A fitted model's guesses for possibly hypothetical materials

Crystal, Symmetry, System, Method, Remark, Result
a-SiO2–Ir3Pb interface, -, -, ML-r2SCAN, a learned potential made the glass; this method failed a lab check, EWF 4.17 eV
P63/mmc Ti2AlN(0001) on Fm-3m Ca(111), -, -, ML-r²SCAN+rVV10, this method failed a lab check, ideal work of separation 2.29 J/m²
amorphous Sn0.39Ca0.34Ba0.27O1.39, -, -, ML-r²SCAN with HSE06's shift, a learned potential made the glass; this method failed a lab check, predicted Tauc band gap 3.48 eV
HgCd2Se3, Cc, H interstitial (H_i), ML-HSE06, further charges may be stable, charge-state transition level (1+/0) referenced to the VBM 0.95 eV
InP/AlAs interface grown on Zn0.625Cd0.375Se(001), -, -, ML-HSE06+SOC, this method failed a lab check, valence band discontinuity ΔEv (positive if higher in InP) 0.04 eV
Sn(100) on GeO2(110) (rutile structure), -, -, ML-r²SCAN+rVV10 with HSE06 band edges, -, Schottky barrier height for electrons 0.53 eV
Mn2AgAu6, R-3m, -, ML-r2SCAN, -, G 28.7 GPa
Zr15WO16(111) surface, Cmmm, -, an ML model of the study of adsorption in HSE06+D4 (starting from r²SCAN's structures), -, energy of adsorption of hydrogen from D4-corrected HSE06 -1.15 eV